Surrogate-model predictions

According to ML-r²SCAN+rVV10, D022 NbGa3 (001) deposited on tetragonal Cu2HgSiTe4 (103) (remark: this method failed a lab check: work of separation) has a work of separation of 1.5 J/m².

At the ML-r²SCAN+rVV10 level, Pnma PdSi(011) on Fd-3m C(111) (remark: this method failed a lab check: work of separation) shows a work of separation of 3.7 J/m².

According to ML-r²SCAN+rVV10, rutile IrO2 (110) deposited on perovskite Ti3AlC (100) has a work of separation of 4.8 J/m².

According to ML-r²SCAN+rVV10, cubic ScSe (100) deposited on orthorhombic ZrTe5 (010) has a work of separation of 0.6 J/m².

At the ML-r²SCAN+rVV10 level, L21 Co2FeAl (110) deposited on orthorhombic YSi (001) shows a work of separation of 2.7 J/m².

At the ML-r²SCAN+rVV10 level, Pm-3m Ba3SnO(110) on Pna21 ZnSiN2(010) (remark: this method failed a lab check: work of separation) shows a work of separation of 1.3 J/m².

According to ML-r²SCAN+rVV10, fergusonite NdNbO4 (010) deposited on rhombohedral NaInSe2 (01-12) has a work of separation of 0.5 J/m².

According to ML-r²SCAN+rVV10, Pnma IrGe(001) on I4/mcm Cr5B3(101) has a work of separation of 4.3 J/m².

At the ML-r²SCAN+rVV10 level, tetragonal Hf3Si2 (100) deposited on cubic Ir (110) shows a work of separation of 5.9 J/m².

At the ML-r²SCAN+rVV10 level, tetragonal TiAl (110) deposited on orthorhombic Y3Ge4 (001) shows a work of separation of 2.1 J/m².

At the ML-r²SCAN+rVV10 level, fcc Al (111) deposited on trigonal Ag2BaS2 (10-11) (remark: this method failed a lab check: work of separation) shows a work of separation of 0.9 J/m².

According to ML-r²SCAN+rVV10, rock-salt LaBi (100) deposited on cubic LaH2 (111) has a work of separation of 1.3 J/m².

According to ML-r²SCAN+rVV10, P63/mmc La(0001) on P42/mnm MoO2(101) has a work of separation of 3.1 J/m².

According to ML-r²SCAN+rVV10, Im-3m Nb(100) on Pnma NdBO3(101) (remark: this method failed a lab check: work of separation) has a work of separation of 1.3 J/m².

At the ML-r²SCAN+rVV10 level, P4/mmm FePt(001) on P6/mmm YGa2(0001) shows a work of separation of 3.6 J/m².

At the ML-r²SCAN+rVV10 level, Pd (111) deposited on W2B (101) (remark: this method has passed no lab check, and failed one on pairs that react) shows a work of separation of 4.8 J/m².

At the ML-r²SCAN+rVV10 level, cubic Rb2Se (110) deposited on tetragonal PbTiO3 (210) shows a work of separation of 1.1 J/m².

At the ML-r²SCAN+rVV10 level, orthorhombic Ir3Si4 (100) deposited on cubic LiBr (110) (remark: this method failed a lab check: work of separation) shows a work of separation of 0.5 J/m².

According to ML-r²SCAN+rVV10, rock-salt NdTe (100) deposited on L12 ScRh3 (100) has a work of separation of 2.9 J/m².

According to ML-r²SCAN+rVV10, cubic ZnGa2O4 (100) deposited on orthorhombic Ba2PdF6 (100) has a work of separation of 2.1 J/m².

According to ML-r²SCAN+rVV10, La(111) on LaPO4(001) (monazite structure) (remark: this method failed a lab check: a work of adhesion's change between two substrates) has a work of separation of 1.1 J/m².

According to ML-r²SCAN+rVV10, B2 HoRh (110) deposited on orthorhombic SrNbO3 (010) has a work of separation of 2.9 J/m².

At the ML-r²SCAN+rVV10 level, orthorhombic V6Si5 (011) deposited on orthorhombic Pt2Ge3 (100) shows a work of separation of 3.1 J/m².

According to ML-r²SCAN+rVV10, cubic SrTl (110) deposited on cubic ZrN (100) has a work of separation of 1.2 J/m².

According to ML-r²SCAN+rVV10, hexagonal Cd (0001) deposited on rhombohedral KDyS2 (10-14) (remark: this method failed a lab check: work of separation) has a work of separation of 0.6 J/m².

According to ML-r²SCAN+rVV10, R-3m PtCoO2(0001) on Pm-3m CoAl(110) has a work of separation of 5.8 J/m².

At the ML-r²SCAN+rVV10 level, rhombohedral BiI3 (0001) deposited on β-BaCu4S3 (010) shows a work of separation of 0.3 J/m².

According to ML-r²SCAN+rVV10, Pm-3n V3Ge(110) on P63/mmc Mo2GaC(10-10) has a work of separation of 4.1 J/m².

According to ML-r²SCAN+rVV10, tetragonal BAsO4 (100) deposited on tetragonal PdS (110) has a work of separation of 0.2 J/m².

At the ML-r²SCAN+rVV10 level, fcc Au (111) deposited on cubic NdSe (100) shows a work of separation of 1.9 J/m².

According to ML-r²SCAN+rVV10, Pm-3m SrTiO3(110) on P-3m1 Ba5Ta4O15(0001) has a work of separation of 0.6 J/m².

According to ML-r²SCAN+rVV10, orthorhombic PbBr2 (001) deposited on rhombohedral Sr2NI (11-20) has a work of separation of 0.5 J/m².